Output of a DFT surrogate (not first-principles results):

With ML-r2SCAN+rVV10, we obtain for amorphous Si55Ga19La20Co6 oxide (remark: a learned potential made the glass) a formation energy of -2.95 eV per atom.
Calculations on amorphous Co63Y14Al13Nb10 with ML-r2SCAN meta-GGA (remark: a learned potential made the glass) yield a density of 7.06 g/cc.
Calculations on the Al0.875Ga0.125As0.625Sb0.375/In0.1875Al0.0625Ga0.75Sb interface, coherently strained to (001)-oriented InP with ML-HSE06 + spin-orbit coupling (remark: this method failed a lab check) yield a conduction band discontinuity ΔEc (positive if higher in In0.1875Al0.0625Ga0.75Sb) of -0.04 eV.
With ML-r2SCAN meta-GGA, we obtain for the (010) facet of Rb2ThMo3O12 (C2/c, #15) a surface energy of 0.30 J/m^2.
With ML-r2SCAN meta-GGA, we obtain for a neutral missing Sc atom in ScIr3Se4 (P63/m, #176) (Sc-rich) a formation energy of 4.30 eV.
Calculations on non-crystalline 32.9Li2O–63HfO2–4.1P2O5 (mol%) with ML-r2SCAN with HSE06's shift (remark: a learned potential made the glass; this method failed a lab check) yield an estimated Tauc optical gap of 5.64 eV.
With ML-r2SCAN+rVV10, we obtain for C16H6F10I2 (P-1, #2) a hole effective mass of 4.9 m0.
Calculations on ML ZrS3 supported on NbSe2 with ML-r2SCAN+rVV10 yield an unrelaxed work of separation W_sep of 0.27 J/m^2.